# Properties predicted by machine learning for materials that may not exist (not calculations)

- Zn<sub>2</sub>SiGe<sub>2</sub>S<sub>7</sub> [P2<sub>1</sub>, no. 4], point defect I<sub>S</sub>, Δμ at the growth limit of lowest defect ΔH<sub>f</sub>: ML-r2SCAN+rVV10 with HSE06 band edges (remark: further charges may be stable) formation energy with the Fermi level at midgap 1.61 eV
- Ba<sub>14</sub>Al<sub>2</sub>FePb<sub>7</sub> [Pnma, no. 62], point defect La<sub>Pb</sub>, Δμ at the growth limit of lowest defect ΔH<sub>f</sub>: ML-r2SCAN with HSE06 band edges (remark: further charges may be stable) formation energy with the Fermi level at midgap 1.49 eV
- ordered Hg<sub>0.75</sub>Cd<sub>0.25</sub>S [I-42m, no. 121], point defect Br<sub>S</sub>, Δμ at the growth limit of lowest defect ΔH<sub>f</sub>: ML-r2SCAN+rVV10 with HSE06 band edges (remark: further charges may be stable) formation energy with the Fermi level at midgap -0.17 eV
- AgInSe2 [I-42d], Y on Ag's site, in the growth that favours it most: ML-r2SCAN+rVV10 with HSE06 band edges (remark: further charges may be stable) formation energy with the Fermi level at midgap 1.32 eV